Learned estimates of DFT results for real and hypothetical materials (not first-principles results).

| formula | space group | method | static dielectric constant |
|---|---|---|---|
| O5 Sr1 Zn4 | C2/m | ML-r²SCAN | 20.5 |
| Cs2 Hg1 Li2 Se7 Sn2 | Amm2 | ML-r²SCAN | 9.6 |
| K2Al2S7 | C2/c | ML-r²SCAN | 6.8 |
| BaCON₄H | P1̄ | ML-r²SCAN | 7.7 |
| C₉H₁₆N₂O₆ | P4̄3m | ML-r²SCAN and r²SCAN+rVV10 | 3.75 |
| Cd2 Hg1 Te3 | Cc | ML-r²SCAN+rVV10 | 13.9 |
| ordered ScMo₀.₅W₀.₅O₄ | Fmm2 | ML-r²SCANh | 28.0 |
| Cr1 Mo1 O6 Sb1 | P4₂nm | ML-r²SCAN+U and HSE06 | 14.3 |
| O2 Rb1 Y1 | R3̄m | ML-r²SCAN | 14.2 |
| La7 Se20 Y1 Zn8 | P1̄ | ML-r²SCAN and r²SCAN+rVV10 | 18.2 |
| silver hexafluoroarsenate(V) (AgAsF₆) | P3̄1c | ML-r²SCAN | 4.81 |
| C2 O6 Sm1 Tl1 | C2/c | ML-r²SCAN | 11.4 |